Estimated by a model fitted to DFT

With ML-estimated r²SCAN+rVV10, we obtain for an α-CdP2 (010)/HfO2 (010) [Pbca] stack a work of separation per unit area of 0.7 J/m².